Estimated by a model fitted to DFT

formula; functional; remark; work of separation [J/m²]
orthorhombic Cr3C2 (001) on an orthorhombic Bi2SiO5 (110) substrate; ML-r2SCAN+rVV10; this method failed a lab check: work of separation; 2.05
δ-Ni2Si (001) on a fcc Au (100) substrate; ML-r2SCAN+rVV10; -; 2.97
P63/mmc Cd(10-10) on P42/mnm TiO2(101); ML-r2SCAN+rVV10; this method failed a lab check: work of separation; 0.67
rhombohedral BaGeF6 (10-10) on a SiO2 (110) [I-42d] substrate; ML-r2SCAN+rVV10; -; 1.13
fluorite-type NiSi2 (111) on a hexagonal ZnS (0001)A substrate; ML-r2SCAN+rVV10; this method failed a lab check: work of separation; 1.19
R-3m LaCuO2(01-12) on Pmc21 AlGaN2(010) [wurtzite (10-10)]; ML-r2SCAN+rVV10; -; 1.34
R-3m Bi(0001) on Pa-3 PdSb2(111); ML-r2SCAN+rVV10; -; 1.2
trigonal Ti6O (0001) on a C15 MgCu2 (111) substrate; ML-r2SCAN+rVV10; -; 4.26